Rough figures, taken from calculations and perturbed at random

| crystal | case | functional | remark | binding energy of the complex formed via Ti_Hf(0) + N_i(+1) → Ti_Hf–N_i(+1) [eV] |
|---|---|---|---|---|
| monoclinic HfO2 | Ti_Hf-N_i pair | approximate HSE06 | Ti_Hf–N_i can rearrange into a lower defect; N_i can rearrange into a lower defect | 0.91 |